Crystal  Space group  System  Method  Remark  Change in net magnetic moment [μ_B]
Co2V9S6  P-62m  neutral V vacancy, V-rich  ML-r2SCAN meta-GGA  -  1.49
W2Fe5SiB2  P4/mbm  neutral vacant Si site, Si-rich  ML-r2SCAN meta-GGA  -  0.00
VPd3  Pm-3m  neutral Pd vacancy, Pd-rich  ML-r2SCAN meta-GGA  -  0.19
NiSnO3  R-3  neutral vacant O site, O-rich  ML-r2SCAN+U  -  0.00
Cu11As  P4/mmm  neutral Cu vacancy, Cu-rich  ML-r2SCAN meta-GGA  -  0.00
Fe4Co2O9  P2_1/c  neutral vacant O site, O-rich  ML-r2SCAN+rVV10  -  0.00
BaNd2Te4  Pnma  neutral vacant Nd site, Nd-rich  ML-r2SCAN+rVV10  4f moments left out  0.96
Li2V3O9  P21  neutral Li vacancy, Li-rich  ML-r2SCAN+U  -  0.90
SnMoO4  Cmmm  neutral vacant Mo site, Mo-rich  ML-r2SCAN meta-GGA  -  -5.06
Nb  P4_132  neutral vacancy, Nb-rich  ML-r2SCAN meta-GGA  -  -0.01
HfRu7O16  Immm  neutral O vacancy, O-rich  ML-r2SCAN meta-GGA  -  0.04
Sc2MnSi2  C2/m  neutral vacant Sc site, Sc-rich  ML-r2SCAN meta-GGA  -  0.43
Hf4Pa3Tl3S19  R-3  neutral vacant Tl site, Tl-rich  ML-r2SCAN+rVV10  -  0.33
Sr2CuO3  Immm  neutral vacant Cu site, Cu-rich  ML-r2SCAN meta-GGA  -  1.00
CsK3I4O8  Cm  neutral K vacancy, K-rich  ML-r2SCAN meta-GGA  -  0.94
La6MgZr6Si3  Immm  neutral vacant La site, La-rich  ML-r2SCAN meta-GGA  -  0.01